# A fitted model's guesses for real and hypothetical materials (not simulated directly)

[ML-r2SCAN+rVV10 with HSE06 band edges] monoclinic TaSe3(10-1) deposited on anti-Ruddlesden-Popper Ca4P2O(001) (remark: this method failed a lab check): electron injection barrier = 1.61 eV
[ML-hybrid DFT (HSE06)] amorphous germanium-antimony-sulfur (20 at.% Ge, 20 at.% Sb and 60 at.% S) (remark: a learned potential made the glass): estimated band gap Eg excluding band-tail states = 2.56 eV
[ML-r2SCAN with HSE06's shift] a-Se0.66V0.31S0.03 (remark: a learned potential made the glass; this method failed a lab check): estimated Tauc gap = 1.56 eV
[ML-DFT (r2SCAN)] a-Zr0.62Al0.21Ta0.17O1.98 (remark: a learned potential made the glass): static dielectric constant = 20.0
[ML-DFT (r2SCAN)] a-Ti0.56Si0.3Ge0.14Ox (remark: a learned potential made the glass): static dielectric constant = 11.8
[ML-r2SCAN with HSE06's shift] a-Se0.68Sb0.27Ti0.05 (remark: a learned potential made the glass; this method failed a lab check): estimated Tauc gap = 1.19 eV
[ML-DFT (r2SCAN)] Li8CeSe6 [R-3]: static dielectric constant κ = 11.9
[ML-r2SCAN with HSE06's shift] a-Si0.45Zr0.28Ta0.27O2.13 (remark: a learned potential made the glass; this method failed a lab check): estimated Tauc gap = 5.20 eV
[ML-DFT (r2SCAN)] amorphous SiO2/HfO2 with an oxide layer of 50% Lu and 50% Sm (remark: a learned potential made the glass; this method failed a lab check; the HfO2 is largely crystalline): Vth change = -0.369 V
[ML-DFT (r2SCAN)] Sb5Se [C2/m], (100) face: surface energy γ = 0.20 J m-2
[ML-DFT (r2SCAN)] Pt3Ge4Si2 [P31m]: modulus of rigidity (G) = 29.0 GPa
[an ML model of the study of a defect (r2SCAN, against HSE06's band edges)] MgZn7O8 [Cm], interstitial Ga (remark: further charges may be stable): defect formation energy at mid-gap under the most favorable growth conditions = 1.51 eV
[ML-DFT (r2SCAN)] RbAg3Cd(CN)6 [P312]: bulk modulus K = 22.6 GPa
[ML-hybrid DFT (HSE06)] Lu6Mg3O2N2Se6F2 [P-1]: estimated band gap Eg = 3.05 eV
[ML-r2SCAN with HSE06 band edges] MgLa/β-Ga2O3(100) metal-semiconductor junction (remark: this method failed a lab check): electron injection barrier = 0.02 eV
[ML-r2SCAN with HSE06's shift] a-Te0.45Ge0.28Zr0.18Cu0.09 (remark: a learned potential made the glass; this method failed a lab check): estimated Tauc gap = 0.96 eV
[ML-DFT (r2SCAN)] Pr4IrRu3O14 [Fd-3m], Pr–O exchange defect, charge: 0: close anti-site pair energy = 7.73 eV
[ML-r2SCAN+rVV10] Tl2GeTeS2 [Cmcm], (101) face: ionization energy = 5.12 eV
[ML-DFT (r2SCAN)] Sc5Mn2Al4 [Pbam], (110) face: work function φ = 3.55 eV
[ML-r2SCAN with HSE06's shift] a-Se0.8As0.12In0.08 (remark: a learned potential made the glass; this method failed a lab check): estimated Tauc gap = 1.37 eV
[an ML model of a learned potential] a-Se0.31Te0.3Si0.25Ge0.14: density = 3.94 g cm⁻³
[ML-r2SCAN+rVV10] La4Sn3 [I-43d]: estimated band gap Eg = 0.00 eV
[ML-DFT (r2SCAN)] Ni3CoTe8 [P2/m], (111) surface: work function φ = 4.83 eV
[ML-DFT (r2SCAN)] Mg3WN4 [Fmm2]: r2SCAN high-frequency relative permittivity = 5.43
[ML-r2SCAN+rVV10] P21/m HfSe3(001) on Fd-3m Bi2Sn2O7(110) (remark: this method failed a lab check): work of separation per unit area = 0.27 J m-2
[an ML model of a learned potential] a-Al0.67Si0.26Sc0.07O1.63: density = 2.78 g cm⁻³
[ML-r2SCAN+rVV10] a-Al0.49Y0.43Si0.08O1.54 (remark: a learned potential made the glass): density = 4.06 g cm⁻³
[ML-DFT (PBEsol)] La5Ga2Ge5 [Pc]: bulk modulus K = 68 GPa
[ML-r2SCAN+rVV10] 1T-TaSe2–1L SnS2 interface: work of separation without relaxation = 0.24 J m-2
[ML-DFT (r2SCAN)] potassium cyanamide (K2CN2) [C2/m]: static dielectric constant κ = 6.32
[ML-DFT (r2SCAN)] Fe6RhSi [P4/mmm]: unscreened plasma frequency = 4.95 eV
[ML-DFT (r2SCAN)] a-Zn0.58Si0.24W0.18O1.6 (remark: a learned potential made the glass): static dielectric constant = 9.9